Properties predicted by machine learning for known or invented materials (not calculations)

ML-r2SCAN+rVV10 run on K2NaYCl6 (P21/c) finished: estimated bandgap = 5.90 eV
ML-r2SCAN+rVV10 run on NiFrPS4 (I-4) finished: estimated bandgap = 1.09 eV
ML-r2SCAN meta-GGA run on Zn11Ga3Ge4Pt6W2 (#123) finished: estimated bandgap = 0.00 eV
ML-r2SCAN meta-GGA run on gallium tungsten sulfide (Ga8W7S22) (#174) finished: estimated bandgap = 1.45 eV
ML-r2SCAN meta-GGA run on CaMn2Sn9 (P42/mmc) finished: estimated bandgap = 0.00 eV
ML-r2SCAN+rVV10 run on C10H18AgN3O6 (I-42m) finished: estimated bandgap = 3.87 eV
ML-r2SCAN meta-GGA run on Sr2As2S5 (#29) finished: estimated bandgap = 1.45 eV
ML-r2SCAN meta-GGA run on niobium aluminum lead selenide (Nb3Al10Pb3Se19) (#115) finished: estimated bandgap = 0.03 eV